Machine-learning estimates, not calculations

Calculations on S on N's site next to a vacancy of Ga in wurtzite GaN (space group P63mc) with ML-HSE06 yield a E_B (neutral) of 4.02 eV.
Calculations on the 1NN complex of Br substituting for O with one Ta atom in place of a host Ga atom in β-Ga2O3 (space group C2/m) with ML-estimated HSE06 yield a fixed-charge binding energy (q = +3) of -1.06 eV.